Surrogate-model predictions for known or invented materials (not calculations)

Q: What does ML-r2SCAN give for crystalline Hf3NbN4 on amorphous SiO2 (remark: a learned potential made the glass; this method failed a lab check)?
A: The effective work function of the metal on the dielectric is 4.8 eV.

Q: What does ML-r2SCAN give for a crystalline Y3Nb/a-Al2O3 gate stack, interfacial oxygen 2 nm⁻² (remark: a learned potential made the glass; this method failed a lab check)?
A: The effective work function of the metal on the dielectric is 3.3 eV.

Q: What does ML-r2SCAN give for a crystalline Pd3Mo/a-HfO2 gate stack, interfacial oxygen 4.5 nm⁻² (remark: a learned potential made the glass; this method failed a lab check)?
A: The effective work function of the metal on the dielectric is 5.2 eV.

Task: estimate the ML-r2SCAN result for Sr3Ca on amorphous HfO2 (remark: a learned potential made the glass; this method failed a lab check).
Answer: effective work function of the metal on the dielectric 3.2 eV

Task: estimate the ML-r2SCAN result for a crystalline V3TlN4/a-HfSiO4 gate stack (remark: a learned potential made the glass; this method failed a lab check).
Answer: effective work function of the metal on the dielectric 4.3 eV

Task: estimate the ML-r2SCAN result for largely disordered TcZr on amorphous HfO2 with 4.5 O/nm² between them (remark: a learned potential made the glass; this method failed a lab check).
Answer: effective work function of the metal on the dielectric 3.8 eV

Task: estimate the ML-r2SCAN result for a largely disordered CuHf/a-ZrO2 gate stack (remark: a learned potential made the glass; this method failed a lab check).
Answer: effective work function of the metal on the dielectric 3.6 eV

Q: What does ML-r2SCAN give for a crystalline Nb3TiN4/a-HfO2 gate stack (remark: a learned potential made the glass; this method failed a lab check)?
A: The effective work function of the metal on the dielectric is 3.7 eV.

Task: estimate the ML-r2SCAN result for TiZr on amorphous Al2O3 with 4.5 O/nm² between them (remark: a learned potential made the glass; this method failed a lab check).
Answer: effective work function of the metal on the dielectric 3.6 eV

Task: estimate the ML-r2SCAN result for an AgOs/a-Al2O3 gate stack, interfacial oxygen 7 nm⁻² (remark: a learned potential made the glass; this method failed a lab check).
Answer: effective work function of the metal on the dielectric 5.6 eV

Q: What does ML-r2SCAN give for crystalline Mo3ZrN4 on amorphous HfSiO4 (remark: a learned potential made the glass; this method failed a lab check)?
A: The effective work function of the metal on the dielectric is 3.9 eV.

Task: estimate the ML-r2SCAN result for crystalline Ru3Zr on amorphous HfO2 (remark: a learned potential made the glass; this method failed a lab check).
Answer: effective work function of the metal on the dielectric 4.1 eV

Task: estimate the ML-r2SCAN result for a crystalline PtWC2/a-Al2O3 gate stack, interfacial oxygen 4.5 nm⁻² (remark: a learned potential made the glass; this method failed a lab check).
Answer: effective work function of the metal on the dielectric 4.9 eV

Q: What does ML-r2SCAN give for a Zr3Au/a-ZrO2 gate stack (remark: a learned potential made the glass; this method failed a lab check)?
A: The effective work function of the metal on the dielectric is 3.7 eV.

Q: What does ML-r2SCAN give for crystalline AgSi on amorphous HfO2 with 4.5 O/nm² between them (remark: a learned potential made the glass; this method failed a lab check)?
A: The effective work function of the metal on the dielectric is 4.2 eV.

Task: estimate the ML-r2SCAN result for a WNi/a-ZrO2 gate stack (remark: a learned potential made the glass; this method failed a lab check).
Answer: effective work function of the metal on the dielectric 4.2 eV